Approximate values from a learned model for known or invented materials (not calculations).

ML-r2SCAN run on TiLa/a-SiO2 stack (remark: a learned potential made the glass; this method failed a lab check) finished: WF_eff = 3.07 eV
ML-r2SCAN run on Cu3Be on amorphous HfO2 (remark: a learned potential made the glass; this method failed a lab check) finished: WF_eff = 3.88 eV
ML-r2SCAN run on crystalline W3Mo/a-ZrO2 stack, interfacial oxygen 4.5 nm⁻² (remark: a learned potential made the glass; this method failed a lab check) finished: WF_eff = 4.13 eV
ML-r2SCAN run on W3Re/a-SiO2 stack (remark: a learned potential made the glass; this method failed a lab check) finished: WF_eff = 4.19 eV
ML-r2SCAN run on Ta3Sr/a-Al2O3 stack (remark: a learned potential made the glass; this method failed a lab check) finished: WF_eff = 3.26 eV
ML-r2SCAN run on AuY/a-Al2O3 stack (remark: a learned potential made the glass; this method failed a lab check) finished: WF_eff = 3.48 eV
ML-r2SCAN run on largely disordered TiTl/a-ZrO2 stack (remark: a learned potential made the glass; this method failed a lab check) finished: WF_eff = 3.72 eV
ML-r2SCAN run on crystalline Ti3HfN4/a-HfO2 stack, interfacial oxygen 4.5 nm⁻² (remark: a learned potential made the glass; this method failed a lab check) finished: WF_eff = 4.80 eV
ML-r2SCAN run on largely disordered TlZr/a-Al2O3 stack (remark: a learned potential made the glass; this method failed a lab check) finished: WF_eff = 3.72 eV
ML-r2SCAN run on ScZn on amorphous ZrO2 (remark: a learned potential made the glass; this method failed a lab check) finished: WF_eff = 3.64 eV
ML-r2SCAN run on largely disordered Ga3Au/a-HfSiO4 stack (remark: a learned potential made the glass; this method failed a lab check) finished: WF_eff = 4.26 eV
ML-r2SCAN run on Ag3Y on amorphous ZrO2 (remark: a learned potential made the glass; this method failed a lab check) finished: WF_eff = 3.64 eV